Estimates for ideal, clean interfaces

At the ML-predicted r2SCAN+rVV10 level, face-centered cubic rhodium(111) grown on orthorhombic Ca$_2$Ga$_2$O$_5$(010) (remark: this method failed a lab check: work of separation) shows a separation work of 1.76 J m⁻². At the ML-predicted r2SCAN+rVV10 level, α-Ta(100) grown on cubic Laves phase ScNi$_2$(100) shows a separation work of 4.92 J m⁻². At the ML-predicted r2SCAN+rVV10 level, a calcium(001)/lithium aluminate (100) (γ-LiAlO2 structure) stack (remark: this method failed a lab check: a work of adhesion's change between two substrates) shows an ideal work of separation (W$_{sep}$) of 0.49 J m⁻². At the ML-predicted r2SCAN+rVV10 level, Fm-3m Rh(111) on F-43m BAs(110) (remark: this method failed a lab check: work of separation) shows a separation work of 3.48 J m⁻². At the ML-predicted r2SCAN+rVV10 level, hexagonal niobium gallium carbide (0001) grown on orthorhombic zinc silicon nitride (010) (remark: this method failed a lab check: work of separation) shows a separation work of 3.59 J m⁻². According to ML-predicted r2SCAN+rVV10, rhombohedral Ba$_2$PCl(10-14) grown on cubic lead telluride (100) has a separation work of 0.89 J m⁻². At the ML-predicted r2SCAN+rVV10 level, Fm-3m Ag(110) on P63/mmc Li3P(0001) (remark: this method failed a lab check: work of separation) shows a separation work of 1.04 J m⁻². At the ML-predicted r2SCAN+rVV10 level, hexagonal tantalum disilicide (10-10) grown on tetragonal copper aluminum diselenide (110) (remark: this method failed a lab check: work of separation) shows a separation work of 1.4 J m⁻². At the ML-predicted r2SCAN+rVV10 level, R-3m NaScO2(0001) on I4/mmm Bi2O2Se(103) shows a separation work of 0.52 J m⁻². According to ML-predicted r2SCAN+rVV10, body-centered cubic niobium(110) grown on cubic ZrRh$_3$(100) has a separation work of 5.73 J m⁻². According to ML-predicted r2SCAN+rVV10, orthorhombic strontium pyrotantalate (010) grown on cubic ScPdSb(110) has a separation work of 0.86 J m⁻². At the ML-predicted r2SCAN+rVV10 level, face-centered cubic lead(100) grown on orthorhombic titanium digermanide (111) shows a separation work of 0.98 J m⁻². According to ML-predicted r2SCAN+rVV10, cubic TiRu(111) grown on A15 Nb$_3$Te(111) has a separation work of 5.45 J m⁻². According to ML-predicted r2SCAN+rVV10, fcc copper(111) grown on cubic MgAu(110) has a separation work of 2.54 J m⁻². At the ML-predicted r2SCAN+rVV10 level, cubic CoGa(110) grown on trigonal cadmium metaarsenate (10-10) (remark: this method failed a lab check: work of separation) shows a separation work of 2.11 J m⁻². According to ML-predicted r2SCAN+rVV10, hexagonal zirconium(10-11) grown on monoclinic zirconium tritelluride (001) has a separation work of 2.18 J m⁻². At the ML-predicted r2SCAN+rVV10 level, Pmmn RuB2(100) on P42/mnm ZnF2(100) (remark: this method failed a lab check: work of separation) shows a separation work of 1.29 J m⁻². At the ML-predicted r2SCAN+rVV10 level, hexagonal manganese bismuth (10-10) grown on cubic aluminum antimonide (100) (remark: this method failed a lab check: work of separation) shows a separation work of 1.16 J m⁻². At the ML-predicted r2SCAN+rVV10 level, hexagonal Hf$_5$Al$_3$N(0001) grown on rhombohedral SmSI(0001) (remark: this method failed a lab check: work of separation) shows a separation work of 1 J m⁻². According to ML-predicted r2SCAN+rVV10, a vanadium(110)/Sr-ended strontium zirconate (101) (orthorhombic perovskite structure) stack (remark: this method failed a lab check: a work of adhesion's change between two substrates) has an ideal work of separation (W$_{sep}$) of 1.71 J m⁻². At the ML-predicted r2SCAN+rVV10 level, P21/c Co2Al9(001) on Fm-3m Pt(100) shows a separation work of 6.47 J m⁻². According to ML-predicted r2SCAN+rVV10, Im-3m Li(100) on P6/mmm ScB2(11-20) has a separation work of 2.3 J m⁻². According to ML-predicted r2SCAN+rVV10, tetragonal CuMnAs(100) grown on trigonal Ag$_2$BaS$_2$(0001) (remark: this method failed a lab check: work of separation) has a separation work of 1.22 J m⁻². According to ML-predicted r2SCAN+rVV10, hexagonal niobium diboride (10-11) grown on cubic YIr$_2$(111) has a separation work of 3.33 J m⁻². According to ML-predicted r2SCAN+rVV10, orthorhombic CaAg(001) grown on hexagonal scandium monotelluride (10-13) has a separation work of 1.45 J m⁻². At the ML-predicted r2SCAN+rVV10 level, I4/mmm Na2HgO2(001) on Fm-3m BaO(100) shows a separation work of 0.57 J m⁻². According to ML-predicted r2SCAN+rVV10, a gallium(010)/cadmium fluoride (110) (fluorite structure) stack (remark: this method failed a lab check: a work of adhesion's change between two substrates) has an ideal work of separation (W$_{sep}$) of 1.12 J m⁻². According to ML-predicted r2SCAN+rVV10, L12-ordered CuAu$_3$(110) grown on rhombohedral Pt$_3$Te$_4$(0001) has a separation work of 1.22 J m⁻². According to ML-predicted r2SCAN+rVV10, Cmcm Sr3Sn2O7(100) on P-43m Cu3TaSe4(100) has a separation work of 0.92 J m⁻². At the ML-predicted r2SCAN+rVV10 level, monoclinic niobium diantimonide (10-1) grown on hexagonal La$_{10}$Si$_8$O$_3$(10-10) shows a separation work of 1.72 J m⁻². According to ML-predicted r2SCAN+rVV10, face-centered cubic palladium(100) grown on hexagonal rhenium(10-10) has a separation work of 5.11 J m⁻². According to ML-predicted r2SCAN+rVV10, Rh(111) on Sn-ended Ti2SnC(0001) (211 MAX structure) (remark: this method has passed no lab check, and failed one on pairs that react) has an ideal work of separation (W$_{sep}$) of 3.75 J m⁻².